These calculated values have been blurred a little, so none is exact.

System: a vertical GeS/MoO<sub>3</sub> heterostructure of monolayers (remark: unreliable, as it has next to no gap); functional: approximate r2SCAN+rVV10 with HSE06 band edges; CBM of GeS relative to MoO<sub>3</sub>: about 1.61 eV.
Entry for substitutional As on Si site 3 of plane 5, with 4 Si nearest neighbors, in wide sample 2 of an amorphous Ti<sub>0.50</sub>Si<sub>0.50</sub> contact to Si: approximate r2SCAN (VASP, relaxed) segregation energy relative to the bulk = about -0.3 eV.
For aluminum substituted for germanium or silicon at the interface of Si<sub>0.75</sub>Ge<sub>0.25</sub> grown on Si(110) (2D concentration of 1.19×10¹⁴ atoms per cm²) (remark: the alloy is an ordered stand-in), approximate r2SCAN gives the substitutional impurity energy in the fifth atomic plane of silicon, referenced to the principal interfacial site as 0.09 eV.
Within approximate r2SCAN, the ΔE<sub>seg</sub> (Al<sub>0.25</sub>Ga<sub>0.75</sub>N bulk → interface) for B substituting for Al or Ga at the Al<sub>0.25</sub>Ga<sub>0.75</sub>N/GaN(0001) interface (2D concentration of 0.71×10¹⁴ atoms per cm²) comes to about 0.0 eV.
Using approximate r2SCAN+rVV10 with HSE06 band edges, we find that the VBM of MoSi<sub>2</sub>N<sub>4</sub> relative to InSe for a vertical InSe/MoSi<sub>2</sub>N<sub>4</sub> heterostructure of monolayers (remark: this method failed a lab check: barrier for holes) is 0.45 eV.
Result for LaOCl on MgCl2, approximate r2SCAN+rVV10 with HSE06 band edges level, CBM of LaOCl relative to MgCl<sub>2</sub>: about -0.19 eV.
For a system consisting of Cu in an interfacial interstitial site of the Si-on-Si<sub>0.75</sub>Ge<sub>0.25</sub>(001) heterostructure (2D concentration of 1.66×10¹⁴ atoms per cm²) (remark: the alloy is an ordered stand-in), the approximate r2SCAN partitioning energy (bulk Si minus bulk Si<sub>0.75</sub>Ge<sub>0.25</sub>) is -0.13 eV.
Method: approximate HSE06; property: metastable (-/0) thermodynamic transition level below the conduction band edge; structure: an In vacancy (V<sub>In</sub>) in bixbyite In<sub>2</sub>O<sub>3</sub> (Ia-3); value: about 0.30 eV.
The value we adopt for the approximate r2SCAN lowest calculated energy vs. the NN pair (charge -1, separation 4.78 Å) of an oxygen–indium divacancy (V<sub>O</sub>–V<sub>In</sub>) in bixbyite In<sub>2</sub>O<sub>3</sub> (Ia-3) is 1.6 eV.
We consider F on O's site next to Ti on Hf's site in HfO2 (Pca21), for which the approximate HSE06 acceptor ionization energy (-/0) is about 4.9 eV.
